Estimated by a model fitted to DFT

| compound | theory | work of separation [J/m²] |
|---|---|---|
| Sr₃Ti₂O₇(001)/Sr₂Sn(001) junction | ML-estimated r2SCAN+rVV10 | 0.64 |